| Crystal | Symmetry | Method | Estimated band gap [eV] |
|---|---|---|---|
| Np2Ba4Rb6Te9Se3 | P-1, triclinic | ML-DD-r²SCANH with spin-orbit coupling | 1.3 |
| Sc6Sn2O12 | Cm, monoclinic | ML-HSE06 | 3.0 |
| Al2MgTeP4S9 | P-1, triclinic | ML-HSE06 | 2.2 |
| Sc2Zn3N4 | P4/mmm, tetragonal | ML-HSE06 | 0.5 |
| GaRbPO4F | P213, cubic | ML-HSEsol | 6.5 |
| HfS2O8 | Pnma, orthorhombic | ML-HSE06 | 6.2 |
| RbBr | Fm-3m, cubic | ML-HSE06 | 5.5 |
| Tl4Na2Fr7PH14 | C2/c, monoclinic | ML-HSE06 | 2.0 |
| Ga2InAlTe2S2 | P3m1, trigonal | ML-HSE06 | 1.1 |
| PuNpSr2O6 | P21/c, monoclinic | ML-HSE06 | 2.4 |
| WMo3Nb2O17 | Cm, monoclinic | ML-HSE06 | 3.1 |
| TlPtHF6 | C2, monoclinic | ML-HSE06 | 4.1 |
| In2Ga2O7 | Fd-3m | ML-HSE06 | 0.4 |
| GeTc2O6 | C2/m | ML-HSE06 | 2.4 |
| Ge2AuBi | Fm-3m, cubic | ML-HSE06 | 0.0 |
| C17H13FO4Se | P-1, triclinic | ML-HSE06 | 3.8 |